Machine-learning estimates for possibly hypothetical materials (not first-principles results).

Mg3AlYS7 (P1) was studied in ML-r2SCAN, where its hole mass equals 2.81 m_e.

Within ML-r2SCAN+rVV10 with HSE06 band edges, chlorine incorporated on the oxygen sublattice (Cl_O) in AgVO3·H2O (Pnma) (remark: further charges may be stable) is found to have a transition level above valence band (+1/0) of 1.83 eV.

Within ML-r2SCAN, the (130) K2CuBiSe4 surface (I-4) is found to have a surface energy of 0.19 J/m².

amorphous Si41Sc33Ti26 oxide was studied in ML-HSE06 (remark: a learned potential made the glass), where its predicted gap with tail states equals 4.56 eV.

ZrFeSiP3 (Cm) was studied in ML-PBEsol, where its shear modulus equals 86 GPa.

Within ML-HSE06, a tellurium vacancy (Vac_Te) in KVTeO5 (P2_1/c) (remark: further charges may be stable) is found to have a transition level above valence band (+1/0) of 1.41 eV.

the (10-11) BaY2O6 surface (P-31m) (from the bulk band edges) was studied in ML-r2SCAN, where its ionization potential equals 5.31 eV.

monolayer WSSe (Se side down) on TiN(110) was studied in ML-r2SCAN+rVV10 with HSE06 band edges (remark: this method failed a lab check), where its electron barrier equals 0.47 eV.

Arsenic incorporated on the sulfur sublattice (AsS) in Pd3P2S8 (P-3m1) was studied in ML-r2SCAN+rVV10 with HSE06 band edges (remark: further charges may be stable), where its transition level above valence band (+1/0) equals 0.61 eV.

Within ML-DD-RSH-CAM, interstitial nitrogen (N_i) in BN (F-43m) (remark: further charges may be stable) is found to have a transition level above valence band (0/-1) of 3.68 eV.

Within ML-r2SCAN+rVV10, a dilute solid solution of germanium in Bi-II is found to have a heat of solution from its element of 0.54 eV.

Ag2HgSiTe4 (Pmn2_1) was studied in ML-r2SCAN, where its mean lattice thermal conductivity with one isotope of each element at 300 K by the Boltzmann equation in r2SCAN equals 0.48 W/(m K).

Within ML-r2SCAN, DyWC2 (Pnma) is found to have a shear modulus of 127 GPa.

the (100) ordered GaAs0.5P0.5 surface (Pmc2_1) was studied in an ML model of the study of adsorption in HSE06 (starting from r2SCAN+rVV10's structures), where its adsorption energy of O by HSE06 equals 1.09 eV.

a-Si0.9Ti0.1O1.5N0.33 was studied in ML-r2SCAN (remark: a learned potential made the glass), where its predicted gap with tail states equals 2.32 eV.

CrB4SbMo4 (Immm) was studied in ML-r2SCAN, where its predicted band gap equals 0.00 eV.

Rb4CaBeCl8 (P6_3/m) was studied in ML-HSE06, where its predicted band gap equals 6.48 eV.

Within ML-r2SCAN with HSE06 band edges, Si (110) with a Sc5Si3 overlayer, with interfacial P (remark: this method failed a lab check) is found to have an electron barrier of 0.25 eV.

Within ML-r2SCAN+rVV10 with HSE06 band edges, ZnS (111)A (F-43m) contacted by Sb2Te (0001) (P-3m1) (remark: this method failed a lab check) is found to have an electron barrier of 2.21 eV.

BaAlInFe4Ag4 (C2/c) was studied in ML-r2SCAN, where its plasma frequency equals 3.12 eV.

BaFeC2 (C2/c) was studied in ML-r2SCAN, where its predicted band gap equals 0.04 eV.

a-Si0.67Sr0.33O1.36N0.2 was studied in ML-HSE06 (remark: a learned potential made the glass), where its predicted gap with tail states equals 4.57 eV.

Sc2HfPt5C2 (C2/m) was studied in ML-r2SCAN, where its shear modulus equals 73 GPa.

a-Se61S39 was studied in ML-r2SCAN+D3 (remark: a learned potential made the glass), where its predicted gap without tail states equals 1.92 eV.

Within ML-HSE06, SmAgS2 (I4_1md) is found to have an electronic permittivity of 6.57.

Within ML-r2SCAN, HfCu3Zn (Cm) is found to have a bulk modulus of 146 GPa.

BAs (001) with a Nb2AlC overlayer was studied in ML-r2SCAN with HSE06 band edges (remark: this method failed a lab check), where its electron barrier equals 1.12 eV.

Within ML-r2SCAN, olivine Li2ZnBr4 is found to have a mean electron mass of 0.41 electron masses.

the (0001) Sr6Si3Pb2C4O24 surface (P-3) (from the bulk band edges) was studied in ML-HSE06, where its ionization potential equals 6.36 eV.

the (210) ordered CdTe0.25S0.75 surface (P-43m) (from the bulk band edges) was studied in ML-r2SCAN+rVV10, where its ionization potential equals 5.98 eV.

Within ML-r2SCAN, a-MgO–SiO2–Al2O3–Sc2O3 (46.9 mol% MgO, 41.3 mol% SiO2, 6.7 mol% Al2O3, 5 mol% Sc2O3) (remark: a learned potential made the glass) is found to have a formation energy of -3.03 eV/atom.

Within ML-r2SCAN, V8Rh2Co (C2/m) is found to have an energy of formation of -0.25 eV per atom.